BaSb2B2O7 (R32), Te on Sb's site by ML-HSE (remark: further charges may be stable) -> transition level above valence band (+1/0) 3.0 eV